Predictions of a model fitted to DFT for real and hypothetical materials.

With ML-r²SCAN+rVV10, we obtain for orthorhombic GdScO3(001)/monoclinic Te2O5(10-1) (remark: this method failed a lab check) a separation work of 1.95 J/m^2.

Calculations on Pmn21 AgCd2GaS4(010) on Pnnm OsAs2(101) with ML-r²SCAN+rVV10 (remark: this method failed a lab check) yield a separation work of 1.10 J/m^2.

With ML-r²SCAN+rVV10, we obtain for cubic Ra(110)/rhombohedral NdAlO3(10-14) (remark: this method failed a lab check) a separation work of 0.97 J/m^2.

With ML-r²SCAN+rVV10, we obtain for P-4m2 InGaSb2(001) [zincblende (100)] on P63mc CdSe(11-20) (remark: this method failed a lab check) a separation work of 0.60 J/m^2.

With ML-r²SCAN+rVV10, we obtain for Pn-3m Cu2O(110) on Pna21 ZnSiN2(010), fit 2 (remark: this method failed a lab check) a separation work of 1.93 J/m^2.

Calculations on tetragonal MnIr(112)/cubic TiC(100) with ML-r²SCAN+rVV10 (remark: this method failed a lab check) yield a separation work of 3.48 J/m^2.

Calculations on cubic NaBr(100)/rhombohedral B6P(01-12) with ML-r²SCAN+rVV10 (remark: this method failed a lab check) yield a separation work of 0.55 J/m^2.

With ML-r²SCAN+rVV10, we obtain for P63/mmc Mg(0001) on I41/amd TaBO4(110) (remark: this method failed a lab check) a separation work of 1.20 J/m^2.

Calculations on cubic BAs(110)/rhombohedral MgTiO3(0001) with ML-r²SCAN+rVV10 (remark: this method failed a lab check) yield a separation work of 0.37 J/m^2.

Calculations on Pnma LaBO3(100) on Fd-3m Si(111) with ML-r²SCAN+rVV10 (remark: this method failed a lab check) yield a separation work of 1.49 J/m^2.

With ML-r²SCAN+rVV10, we obtain for cubic SrZrO3(100)/monoclinic SrBiO3(010) (remark: this method failed a lab check) a separation work of 1.93 J/m^2.

With ML-r²SCAN+rVV10, we obtain for P63/mmc MoS2(0001) on Fd-3m Lu2Sn2O7(110) (remark: this method failed a lab check) a separation work of 0.34 J/m^2.

Calculations on monoclinic Co2Al9(001)/cubic LiI(100) with ML-r²SCAN+rVV10 (remark: this method failed a lab check) yield a separation work of 0.45 J/m^2.

Calculations on orthorhombic Pd2B(101)/orthorhombic Ta3N5(110) with ML-r²SCAN+rVV10 (remark: this method failed a lab check) yield a separation work of 1.78 J/m^2.

With ML-r²SCAN+rVV10, we obtain for cubic BaMoO3(100)/tetragonal Ba2HfS4(001) (remark: this method failed a lab check) a separation work of 1.30 J/m^2.

Calculations on cubic Pd(100)/trigonal AlPO4(0001) with ML-r²SCAN+rVV10 (remark: this method failed a lab check) yield a separation work of 1.35 J/m^2.

Calculations on cubic MgO(100)/orthorhombic AlInN2(100) [wurtzite (11-20)] with ML-r²SCAN+rVV10 (remark: this method failed a lab check) yield a separation work of 1.48 J/m^2.

Calculations on orthorhombic AlGaN2(100) [wurtzite (11-20)]/Cu2HgGeTe4(110) [I-42m] with ML-r²SCAN+rVV10 (remark: this method failed a lab check) yield a separation work of 0.77 J/m^2.

Calculations on P21/m ZrS3(001) on 4H SiC(0001)B, fit 2 with ML-r²SCAN+rVV10 (remark: this method failed a lab check) yield a separation work of 1.12 J/m^2.

With ML-r²SCAN+rVV10, we obtain for tetragonal YVO4(100)/cubic C(111), lattice match 3 (remark: this method failed a lab check) a separation work of 2.04 J/m^2.

With ML-r²SCAN+rVV10, we obtain for P-4m2 AlInAs2(100) [zincblende (110)] on Cmcm SnSe(010) (remark: this method failed a lab check) a separation work of 0.45 J/m^2.

With ML-r²SCAN+rVV10, we obtain for cubic ThN(100)/monoclinic Nb2O5(100) (remark: this method failed a lab check) a separation work of 2.51 J/m^2.

With ML-r²SCAN+rVV10, we obtain for cubic FeCo(110)/cubic BaSe(100) (remark: this method failed a lab check) a separation work of 1.09 J/m^2.

With ML-r²SCAN+rVV10, we obtain for tetragonal HfSiS(001)/hexagonal BN(0001) (remark: this method failed a lab check) a separation work of 0.31 J/m^2.